Estimates, from a fitted model

# ML-estimated lattice parameter a [Å]; ML-estimated linear thermal expansion coefficient [10⁻⁶ K⁻¹]; ML-estimated bulk modulus [gigapascals]; ML-estimated ΔH_f [eV/at.]
cubic ZrC<sub>0.7</sub>O<sub>0.3</sub> (Fm-3m) | 4.238, 7.8, 222, -1.68
hexagonal Cl<sub>2</sub>EuF<sub>12</sub>Sr<sub>6</sub> (P-6) | 8.88, 19.1, 68, -4.03
rhombohedral N<sub>3</sub>Pr<sub>3</sub>Se<sub>2</sub>Sn (R-3) | 7.17, 9.0, 82, -1.49
Nd3AlNiO7 (P63, No. 173) | 7.93, 9.6, 151, -3.26
Pa-3 BaInSe3 | 8.30, 13.4, 37.0, -1.35
tetragonal Ge<sub>2</sub>Ho<sub>2</sub>Ni (P4/mbm) | 7.52, 12.7, 101, -0.88
tetragonal NaNdO<sub>2</sub> (I4<sub>1</sub>/amd) | 4.727, 14.7, 89, -2.96
tetragonal Ge<sub>2</sub>Ir<sub>2</sub>Lu (I4/mmm) | 4.097, 9.8, 172, -0.76
hexagonal YCo<sub>4.39</sub>Fe<sub>0.61</sub> (P6/mmm) | 5.076, 10.8, 130, -0.18
tetragonal Ge<sub>3</sub>KPd (I4mm) | 4.582, 18.9, 63, -0.32
trigonal F<sub>3</sub>Na (P321) | 5.156, 36.1, 18.6, -1.45
tetragonal Na<sub>2</sub>O<sub>7</sub>SrTa<sub>2</sub> (I4/mmm) | 3.938, 12.0, 115, -2.97
I41/amd Zr0.14Ti0.86O2 | 4.210, 7.0, 186, -3.31
cubic GaP<sub>0.42</sub>Sb<sub>0.58</sub> (F-43m) | 6.013, 6.4, 72, -0.34
cubic Nb<sub>0.52</sub>Ta<sub>0.48</sub> (Im-3m) | 3.222, 6.8, 179, -0.05
cubic Ni<sub>0.99</sub>Sb<sub>0.01</sub> (Fm-3m) | 4.242, 13.0, 186, -0.02
tetragonal BrGdSe (P4/nmm) | 4.919, 15.8, 33.6, -2.13
tetragonal F<sub>13</sub>P<sub>4</sub>Tl (I-4) | 10.86, 32.6, 9.6, -2.46
R-3m RbErTe2 | 4.470, 18.0, 30.4, -1.55
tetragonal PbMo<sub>0.69</sub>W<sub>0.31</sub>O<sub>4</sub> (I4<sub>1</sub>/a) | 5.517, 15.7, 64, -1.84
trigonal GaGeHZn (P3m1) | 3.934, 13.9, 55, -0.07
hexagonal CoTe<sub>2</sub>Y<sub>6</sub> (P-62m) | 8.30, 13.4, 60, -0.81
hexagonal GeNiSm (P-62m) | 5.452, 12.9, 103, -0.79
I41/a CaFeSbP2O7 | 9.22, 10.7, 66, -2.34
hexagonal Ti<sub>5</sub>Ga<sub>0.28</sub>Ge<sub>2.72</sub> (P6<sub>3</sub>/mcm) | 7.70, 11.1, 132, -0.69
hexagonal Ho<sub>7</sub>Ni<sub>3.44</sub>Si<sub>4.56</sub>In<sub>6</sub> (P6/m) | 8.64, 12.6, 89, -0.69
hexagonal La<sub>3</sub>PtSb<sub>5</sub> (P6<sub>3</sub>/mcm) | 8.14, 14.3, 78, -1.12
tetragonal Cu<sub>2</sub>O<sub>7</sub>Si<sub>2</sub>Zn (P-42<sub>1</sub>m) | 8.17, 6.1, 111, -2.16
Fm-3m ZnIO2 | 6.74, 18.3, 41.9, -1.11
trigonal In<sub>2</sub>Ni<sub>2</sub>Yb (P-3m1) | 5.239, 15.3, 88, -0.40
cubic Al<sub>0.96</sub>Fe<sub>0.834</sub>Cu<sub>0.146</sub>Cl<sub>0.06</sub> (Pm-3m) | 3.265, 13.7, 145, -0.32
hexagonal CHfInMo (P6<sub>3</sub>/mmc) | 3.214, 8.4, 168, -0.50